CaZnZr2N4 (Cmcm, No. 63) by ML-DFT-r2SCAN → hole mass 0.89 m_e
Ag2Te3Se3S3 (P1, No. 1), at 300 K by ML-r2SCAN+rVV10 → isotopically pure lattice thermal conductivity 0.47 W/(m K)
Ag3BiTe3 (R3c, No. 161) by ML-DFT-r2SCAN → static permittivity 31.2
P2/c MgWO4(110) on Fm-3m CsF(100), fit 2 by ML-r2SCAN+rVV10 (remark: this method failed a lab check) → work of separation 0.51 J/m²
Cr8NiIn2 (Immm) by ML-DFT-r2SCAN → shear modulus 68 GPa
Au4InSb3 (P-6m2), (11-20) surface by ML-r2SCAN+rVV10 → work function 4.62 eV
Al0.9375In0.0625As/GaAs heterojunction (substrate: GaP(001)) by ML-HSE06 + SOC (remark: this method failed a lab check) → hole barrier from the first layer into the second -0.52 eV
a-ZrO2–crystalline Ag3Ni interface, with 2 interfacial O atoms per nm² by ML-DFT-r2SCAN (remark: a learned potential made the glass; this method failed a lab check) → effective work function 4.89 eV
Hf3Zn2In (P4/mmm), (112) surface by ML-DFT-r2SCAN → work function 4.20 eV
LaTaN3 (100) (P2_1/c, No. 14), from the bulk band edges by ML-DFT-r2SCAN → ionization energy 3.71 eV
In2Ge2O7 (P4_12_12, No. 92) by ML-r2SCAN and HSE06 → electronic permittivity 3.55
Zr3Rh2Pd (Cmmm, No. 65) by ML-DFT-r2SCAN → estimated band gap 0.00 eV
CaAlBS4 (Ama2, No. 40) by ML-r2SCANh (remark: without LO-TO splitting) → top optical phonon 702 cm-1
Sr2TiO4 (I4/mmm, No. 139), Nb_Ti center by ML-DFT-HSE06 (remark: further charges may be stable) → transition level above valence band (+1/0) 3.50 eV
Li4Mn2V3Ce3O16 (Cm, No. 8) by ML-r2SCAN+U → shear modulus 66 GPa
Co3GaPd2 (P6/mmm), neutral Co vacancy, Co-rich by ML-DFT-r2SCAN → defect formation energy 0.95 eV
YMg3Pd2 (Immm) by ML-DFT-r2SCAN → bulk modulus 71 GPa
HfB2O5 (P3121), interstitial Hf by ML-DD-RSH-CAM (remark: further charges may be stable) → transition level above valence band (+1/0) 7.07 eV
amorphous hafnium germanium oxide (Ge/(Hf+Ge) = 0.12) by ML-r2SCAN+rVV10 (remark: a learned potential made the glass) → density 8.88 g/cm³
Li6CuPdN2O6 (P2/m, No. 10) by ML-DFT-r2SCAN → shear modulus 33.9 GPa
PaScZn2 (211) (Fm-3m, No. 225) by ML-r2SCAN+rVV10 → surface energy 1.74 J/m2
NiFe2 (Immm, No. 71) by ML-PBEsol + SOC → phonon-limited resistivity at 300 K 5.4 μΩ cm
β-Al0.75In0.5Ga0.75O3/β-Ga2O3 heterojunction (substrate: β-Al0.75Ga1.25O3(−201)) by an ML model of a dielectric-dependent hybrid + SOC (remark: this method failed a lab check) → hole barrier from the first layer into the second 0.36 eV
Rb2NdMg5SbSe7S2 (P2_1/m, No. 11) by ML-DFT-HSE06 (remark: 4f levels left out) → estimated band gap 2.36 eV
1L SnSe2/RuAl (110) by ML-r2SCAN+rVV10 with HSE06 band edges (remark: this method failed a lab check) → electron barrier 0.35 eV
Li4FeSiTeS4 (Pmn2_1, No. 31), H_i center, in the growth that favours it most by ML-r2SCAN with HSE06 band edges (remark: further charges may be stable) → formation energy with Fermi level in mid gap 1.70 eV
K2Pt2Ge (10-11) (P-3m1, No. 164) by ML-DFT-r2SCAN → work function 2.51 eV
Th5Pt4Sn (P4/m, No. 83) by ML-DFT-r2SCAN → shear modulus 28.5 GPa
CaYCu2O4 (I4/mmm), (001) surface by ML-DFT-r2SCAN → surface energy 1.19 J/m2
Pmn21 Cu3PSe4(010) on Pnma YAlO3(001) by ML-r2SCAN+rVV10 with HSE06 band edges → valence offset (film less substrate) 2.78 eV
KLiO (P4/nmm, No. 129), K/Li site exchange, charge: 0 by ML-DFT-r2SCAN → energy to exchange two nearby atoms 2.39 eV
CaLaCrTiO6 (Pc, No. 7) by ML-HSE06, on the structure from r2SCAN → electronic permittivity 4.98